Surrogate-model predictions

Calculations on Pm3̄m LaSn₃(100) on top of I4/mmm Ba₃In₂O₆(001) with estimated r2SCAN+rVV10 (remark: this method failed a lab check: work of separation) yield a work of separation (WoS) of 1.13 J m⁻².
With estimated r2SCAN+rVV10, we obtain for R3̄c Ti₂O₃(112̄0) on top of P4₂/mnm TiO₂(100) (remark: this method failed a lab check: work of separation) a work of separation (WoS) of 3.05 J m⁻².
Calculations on Pmmn Cu₃Sn(100) on top of I4/mmm Ba₂ZnN₂(110) with estimated r2SCAN+rVV10 (remark: this method failed a lab check: work of separation) yield a work of separation (WoS) of 1.04 J m⁻².
With estimated r2SCAN+rVV10, we obtain for Hf(0001) on Ga-ended Ti2GaC(0001) (211 MAX structure) (remark: this method has passed no lab check, and failed one on pairs that react) an interfacial cleavage energy of 3.85 J m⁻².
Calculations on Pnma Cr3C(011) on I-42d AgGaS2(110) with estimated r2SCAN+rVV10 (remark: this method failed a lab check: work of separation) yield a work of separation (WoS) of 2.85 J m⁻².
Calculations on P2₁2₁2₁ Ag₂SiO₃(001) on top of P2₁/m TiS₃(001) with estimated r2SCAN+rVV10 yield a work of separation (WoS) of 0.51 J m⁻².
Calculations on Cmce KO(110) on top of Pa3̄ RuTe₂(100) with estimated r2SCAN+rVV10 yield a work of separation (WoS) of 0.55 J m⁻².
Calculations on Ce(001) on TaB(101) (CrB structure) with estimated r2SCAN+rVV10 (remark: this method has passed no lab check, and failed one on pairs that react) yield an interfacial cleavage energy of 3.4 J m⁻².
With estimated r2SCAN+rVV10, we obtain for Pm3̄m YPd₃(100) on top of R3̄m Al₄C₃(0001) (remark: this method failed a lab check: work of separation) a work of separation (WoS) of 2.29 J m⁻².
Calculations on Pm3̄m PrHg(100) on top of Pm3̄m TiRu(111) with estimated r2SCAN+rVV10 yield a work of separation (WoS) of 3.76 J m⁻².
With estimated r2SCAN+rVV10, we obtain for Im3̄m Ta(100) on top of Im3̄m Na(100) a work of separation (WoS) of 1.06 J m⁻².
Calculations on Pm-3m LaPd3(110) on P-6m2 WN(10-10) with estimated r2SCAN+rVV10 yield a work of separation (WoS) of 2.21 J m⁻².
With estimated r2SCAN+rVV10, we obtain for P6/mmm HfB2(0001) on Pnma LaRhO3(100) (remark: this method failed a lab check: work of separation) a work of separation (WoS) of 6.11 J m⁻².
Calculations on the Cu₂O(111) (cuprite type)/Ga(010) interface with estimated r2SCAN+rVV10 (remark: this method failed a lab check: a work of adhesion's change between two substrates) yield an interfacial cleavage energy of 1.76 J m⁻².
Calculations on Cd(0001) on CoSi2(111) (fluorite structure) with estimated r2SCAN+rVV10 (remark: this method has passed no lab check, and failed one on pairs that react) yield an interfacial cleavage energy of 1.77 J m⁻².
With estimated r2SCAN+rVV10, we obtain for I4/mmm WSi₂(001) on top of P3̄m1 TiSe₂(0001) a work of separation (WoS) of 0.99 J m⁻².
Calculations on Pm3̄m CuAu₃(111) on top of Pnma Ni₂Si(001) with estimated r2SCAN+rVV10 yield a work of separation (WoS) of 2.84 J m⁻².
With estimated r2SCAN+rVV10, we obtain for Fm3̄m Pt(110) on top of Cmcm AgCuS(001) (remark: this method failed a lab check: work of separation) a work of separation (WoS) of 2.8 J m⁻².
With estimated r2SCAN+rVV10, we obtain for C2/m Hf2Te(100) on Fm-3m TaN(100) a work of separation (WoS) of 2 J m⁻².
With estimated r2SCAN+rVV10, we obtain for P21/m TaSe3(10-2) on P21/m TaS3(10-2) a work of separation (WoS) of 0.37 J m⁻².
With estimated r2SCAN+rVV10, we obtain for R3̄ CaSnO₃(011̄2) on top of Fm3̄m NaBr(110) a work of separation (WoS) of 0.58 J m⁻².
With estimated r2SCAN+rVV10, we obtain for Fd-3m LiZn(100) on P4/nmm PrOI(001) (remark: this method failed a lab check: work of separation) a work of separation (WoS) of 0.29 J m⁻².
Calculations on the MoSi₂(101) (molybdenum disilicide type)/Pb(111) interface with estimated r2SCAN+rVV10 (remark: this method has passed no lab check, and failed one on pairs that react) yield an interfacial cleavage energy of 1.49 J m⁻².
Calculations on P4₂/mnm Ti₂N(110) on top of P6₃/mmc Zr₂InN(0001) with estimated r2SCAN+rVV10 yield a work of separation (WoS) of 3.23 J m⁻².
With estimated r2SCAN+rVV10, we obtain for Pnma ThS₂(100) on top of Fm3̄m PbS(110) a work of separation (WoS) of 0.41 J m⁻².
Calculations on P2₁/c NdS₂(100) on top of Fm3̄m AgBr(110) with estimated r2SCAN+rVV10 yield a work of separation (WoS) of 0.84 J m⁻².
With estimated r2SCAN+rVV10, we obtain for C2/m Ta₂Te₃(201̄) on top of P4/nmm ZrSiS(001) a work of separation (WoS) of 0.35 J m⁻².
With estimated r2SCAN+rVV10, we obtain for P6₃/mcm Zr₅Si₃(101̄0) on top of Pm3̄m Ca₃PN(110) (remark: this method failed a lab check: work of separation) a work of separation (WoS) of 1.49 J m⁻².
Calculations on Pnma GaO₂H(100) on top of Fm3̄m PbTe(100) with estimated r2SCAN+rVV10 yield a work of separation (WoS) of 0.42 J m⁻².
With estimated r2SCAN+rVV10, we obtain for Pm3̄m SrHg(110) on top of Pnma CaTiO₃(001) (remark: this method failed a lab check: work of separation) a work of separation (WoS) of 1.45 J m⁻².
With estimated r2SCAN+rVV10, we obtain for Fm3̄m Pb(110) on top of Fddd TiSi₂(010) a work of separation (WoS) of 1.47 J m⁻².
Calculations on Pm3̄m TiIr₃(100) on top of I4/mcm Zr₂Ni(211) with estimated r2SCAN+rVV10 yield a work of separation (WoS) of 5.56 J m⁻².